Surrogate-model predictions

ML-predicted r2SCAN+rVV10 gives Pm-3m PaIr3(110) on Fmmm Cs2P3(001) (remark: this method failed a lab check: work of separation) a work of separation W_sep of 0.62 J/m².
ML-predicted r2SCAN+rVV10 predicts that Ca(110) on top of Pd3B(001) has a work of separation W_sep of 2.81 J/m².
ML-predicted r2SCAN+rVV10 gives Pm-3m KMgF3(100) on Fm-3m Li2O(111) a work of separation W_sep of 0.87 J/m².
ML-predicted r2SCAN+rVV10 predicts that TlBr(100) on top of CoAsS(010) has a work of separation W_sep of 0.42 J/m².
ML-predicted r2SCAN+rVV10 gives Fe2B(001) on top of ScS(100) a work of separation W_sep of 2.83 J/m².
ML-predicted r2SCAN+rVV10 predicts that P63mc BeO(0001)A on R-3m KPrTe2(0001) has a work of separation W_sep of 0.54 J/m².
ML-predicted r2SCAN+rVV10 predicts that K(110)/HfSiO4(100) (zircon type) (remark: this method failed a lab check: a work of adhesion's change between two substrates) has a work of separation W_sep of 0.69 J/m².
ML-predicted r2SCAN+rVV10 predicts that Cmcm Hf3AlN(010) on Fm-3m Co2MnGe(110) has a work of separation W_sep of 4.17 J/m².